All values below are estimates from a machine-learned model of what the named method would give, not calculations or measurements. Some random noise has been added.

For a monovacancy with two Te and one C substituted in its first shell in Si, the total binding energy (neutral cluster relative to all its separate neutral parts, positive if bound) at the estimated HSE06 level of theory is 6.5 eV.
In this work, the pair binding energy (neutral charge states, negative if unbound) for silicon containing a single Si vacancy and Co substituting for Si as nearest neighbours at the estimated HSE06 level is 2.20 eV.
We consider Si containing Zr at an interstitial site attached to a vacancy whose nearest neighbours include four Ge, for which the estimated HSE06 trap binding energy (last interstitial only, all species neutral, positive if trapped) is 3.1 eV.
Estimated HSE06 predicts the interstitial detachment energy (cost of moving the added interstitial far from the cluster, all species neutral) for a single Au interstitial held at the vacancy-centred Ga4V cluster in Ge (Fd-3m) to be 4.8 eV.
For one Zr atom in place of a host Si atom next to one Ti atom in an interstitial position in silicon, the defect-pair binding energy (all species neutral, positive for attraction) at the estimated HSE06 level of theory is 1.30 eV.
Question: For the 1NN complex of Re substituting for Si with the Al-on-Si substitution in SiGe (F-43m), what is the neutral-pair binding energy (positive when the pair is more stable than its separate neutral parts) in estimated HSE06? Answer: about 0.25 eV.
Turning to an interstitial Mo atom held at a complex of one vacancy and three Se on adjoining lattice sites in silicon, the estimated HSE06 trap binding energy (last interstitial only, all species neutral, positive if trapped) amounts to 1.1 eV.
Using estimated HSE06, we find that the binding energy (drop in energy from two distant neutral defects to one neutral pair) for Be at a site normally held by Si as a nearest neighbour of In at a site normally held by Ge in SiGe, ordered as zinc blende (the real alloy is random) is 0.66 eV.
Estimated HSE06 | La at a site normally held by Ge immediately neighbouring interstitial Pd in Ge | binding energy (separated minus paired, all defects neutral) | 1.72 eV
According to estimated HSE06, the defect-defect binding energy for silicon containing substitutional Pd and the vanadium interstitial as nearest neighbours (remark: all defects neutral) equals 2.02 eV.
For the Be-on-Ge substitution in the first coordination shell of substitutional Ru on the Si site in SiGe (F-43m), estimated HSE06 gives the pair binding energy (neutral charge states, negative if unbound) as 0.8 eV.
At the estimated HSE06 level, the pair binding energy for the H-on-Ge substitution and the Re-on-Si substitution side by side in SiGe (remark: all defects neutral) is about 2.22 eV.
